ML-HSE06 + SOC gives the interface of InAlP (56.25% In) with AlAsSb (62.5% Sb), (001) orientation, at the in-plane lattice constant of InP (remark: this method failed a lab check) a conduction band offset of the second layer with respect to the first layer of 0.25 eV.
ML-HSE06 + SOC predicts that the interface of AlGaAs (6.25% Al) with CdMgS (18.75% Cd), (001) orientation, at the in-plane lattice constant of AlAs0.625P0.375 (remark: this method failed a lab check) has a conduction band offset of the second layer with respect to the first layer of 0.11 eV.
ML-HSE06 + SOC gives the interface of In0.1875Al0.8125P0.4375Sb0.5625 with AlAsP (18.75% P), (001) orientation, at the in-plane lattice constant of InP (remark: this method failed a lab check) a conduction band offset of the second layer with respect to the first layer of -0.32 eV.
ML-HSE06 + SOC predicts that the interface of InPSb (43.75% Sb) with In0.8125Al0.1875As0.875P0.125, (001) orientation, at the in-plane lattice constant of InP (remark: this method failed a lab check) has a conduction band offset of the second layer with respect to the first layer of -0.19 eV.